Machine-learning estimates, not calculations

With estimated r2SCAN+rVV10, we obtain for a Pt$_{2}$Te$_{3}$(0001)/HfB$_{2}$(0001) junction an ideal work of separation of 2.4 J m⁻².
With estimated r2SCAN+rVV10, we obtain for P4/mmm TiAl(001) on P63/mmc AuSn(10-10) an ideal work of separation of 3.3 J m⁻².
With estimated r2SCAN+rVV10, we obtain for a Cu$_{3}$Au(111)/Bi(0001) junction an ideal work of separation of 1.1 J m⁻².
Calculations on an YPO$_{4}$(100)/KAuO$_{2}$(011) junction with estimated r2SCAN+rVV10 yield an ideal work of separation of 0.7 J m⁻².
With estimated r2SCAN+rVV10, we obtain for a β-Co(100)/CaO$_{2}$H$_{2}$(0001) junction (remark: this method failed a lab check: work of separation) an ideal work of separation of 0.3 J m⁻².
With estimated r2SCAN+rVV10, we obtain for P63/mmc Ti2AlC(0001) on Im-3m Cs(110) an ideal work of separation of 0.7 J m⁻².
Calculations on a Ra(110)/Ta$_{6}$S(001) junction with estimated r2SCAN+rVV10 yield an ideal work of separation of 1.7 J m⁻².
Calculations on a WTe$_{2}$(001)/BaS$_{3}$(100) junction with estimated r2SCAN+rVV10 (remark: this method failed a lab check: work of separation) yield an ideal work of separation of 0.3 J m⁻².
Calculations on Pna21 MgSiN2(010) on Pnma Sr2Si(001) with estimated r2SCAN+rVV10 yield an ideal work of separation of 1.1 J m⁻².
Calculations on Rh(001) bonded to Y$_{2}$SiO$_{5}$(001) with estimated r2SCAN+rVV10 (remark: this method failed a lab check: a work of adhesion's change between two substrates) yield an ideal work of separation of 1.3 J m⁻².
Calculations on a BiInO$_{3}$(110)/CaHCl(001) junction with estimated r2SCAN+rVV10 yield an ideal work of separation of 0.3 J m⁻².
With estimated r2SCAN+rVV10, we obtain for a Pd$_{4}$S(001)/P$_{2}$O$_{5}$(100) junction (remark: this method failed a lab check: work of separation) an ideal work of separation of 0.5 J m⁻².
With estimated r2SCAN+rVV10, we obtain for a HfN(100)/AuZn(100) junction an ideal work of separation of 2.4 J m⁻².
Calculations on a Ti$_{5}$Te$_{4}$(100)/Sc$_{2}$S$_{3}$(001) junction with estimated r2SCAN+rVV10 (remark: this method failed a lab check: work of separation) yield an ideal work of separation of 0.7 J m⁻².
Calculations on a FeAl$_{6}$(001)/Li$_{3}$P(10$\bar{1}$0) junction with estimated r2SCAN+rVV10 (remark: this method failed a lab check: work of separation) yield an ideal work of separation of 1.2 J m⁻².
With estimated r2SCAN+rVV10, we obtain for P4/mmm MnAl(001) on I-43m Li3NbO4(100) (remark: this method failed a lab check: work of separation) an ideal work of separation of 1.3 J m⁻².